Rough figures, taken from calculations and perturbed at random.

Approximate r²SCAN (Ansatz, on VASP's structure, k points: 4) shift of the electron barrier for the Ga_Si defect coordinated to 2 Ge and 2 Si at site 1 in plane 1 of Si$_{0.5}$Ge$_{0.5}$/a-Ti$_{0.50}$(Si,Ge)0.50 junction sample 13: about -0.11 eV.
Method: approximate r²SCAN (VASP, unrelaxed); property: shift of the electron barrier; structure: the As_Ge defect coordinated to 2 Ti and 3 Ge at site 3 in plane 1 of Ge/a-Ti$_{0.50}$Ge$_{0.50}$ junction sample 1; value: about -0.07 eV.
The short answer is that the approximate r²SCAN (Ansatz, unrelaxed, k points: 4) shift of the electron barrier for As for Si in the film (site 8, with 6 Ti and 2 Si as neighbours) at a contact of amorphous Ti0.62Si0.38 on Si, sample 1 is -0.1 eV.
Evaluating the shift of the electron barrier for B for Si in plane 2 (site 2, with 1 Ti and 3 Si as neighbours) at a contact of amorphous Ti0.50Si0.50 on Si, sample 16 with approximate r²SCAN (Ansatz, on VASP's structure) gives about 0.15 eV.
The shift of the electron barrier that approximate HSE06 + spin-orbit coupling (Ansatz) assigns to In for Si in plane 3 (site 2, with 4 Si as neighbours) at a contact of amorphous Ti0.50Si0.50 on Si, sample 1 is about 0.32 eV.
Note that the approximate HSE06 (VASP, unrelaxed) shift of the electron barrier for P for Si in plane 2 (site 2, with 1 Ti and 4 Si as neighbours) at a contact of amorphous Ti0.50Si0.50 on Si, sample 26 is about -0.2 eV.
In approximate HSE06 + spin-orbit coupling, the shift of the electron barrier associated with As for Si in plane 2 (site 3, with 1 Ti, 3 Ge and 1 Si as neighbours) at a contact of amorphous Ti0.33(Si,Ge)0.67 on Si0.5Ge0.5, sample 4 is about -0.39 eV.
For the shift of the electron barrier of the Sb_Si defect coordinated to 3 Ge and 1 Si at site 1 in plane 5 of Si$_{0.5}$Ge$_{0.5}$/a-Ti$_{0.50}$(Si,Ge)0.50 junction sample 16, approximate r²SCAN (VASP, relaxed, spin orbit: False) yields -0.91 eV.
In approximate r²SCAN (VASP, unrelaxed, k points: 8), the shift of the electron barrier associated with sample 2 of the contact of amorphous Ti$_{0.50}$(Si,Ge)0.50 on Si$_{0.5}$Ge$_{0.5}$ with Ge replaced by As at plane 4, site 3 (1 Ge and 3 Si neighbours) is -0.4 eV.
In this work, the shift of the electron barrier for the S-doped a-Ti$_{0.50}$(Si,Ge)0.50/Si$_{0.5}$Ge$_{0.5}$ contact (wide sample 3, dopant on Si site 3 in plane 5, coordination: 1 Ge + 3 Si) at the approximate HSE06 + spin-orbit coupling level is -0.59 eV.
The approximate r²SCAN (VASP, relaxed) data give the shift of the electron barrier for Ga substituting for Si in plane 2 (site 1, 4 Si neighbors) at the a-Ti$_{0.50}$Si$_{0.50}$/Si interface, sample 10 as about 0.3 eV.
Question: For As for Ge in plane 5 (site 3, with 3 Ge and 1 Si as neighbours) at a contact of amorphous Ti0.50(Si,Ge)0.50 on Si0.5Ge0.5, sample 9, what is the shift of the electron barrier in approximate r²SCAN (VASP, relaxed)? Answer: -0.76 eV.
For sample 7 of the contact of amorphous Ti$_{0.50}$(Si,Ge)0.50 on Si$_{0.5}$Ge$_{0.5}$ with Ge replaced by In at plane 1, site 3 (2 Ge and 2 Si neighbours), we find the approximate HSE06 + spin-orbit coupling shift of the electron barrier to be 0.51 eV.
Approximate r²SCAN (Ansatz, on VASP's structure, spin orbit: False) puts the shift of the electron barrier for In for Si in plane 3 (site 1, with 3 Ge and 1 Si as neighbours) at a contact of amorphous Ti0.33(Si,Ge)0.67 on Si0.5Ge0.5, sample 4 at about 0.4 eV.
For reference, the approximate HSE06 + spin-orbit coupling shift of the electron barrier for As for Ge in plane 2 (site 3, with 1 Ge and 3 Si as neighbours) at a contact of amorphous Ti0.33(Si,Ge)0.67 on Si0.5Ge0.5, sample 3 is about -0.6 eV.
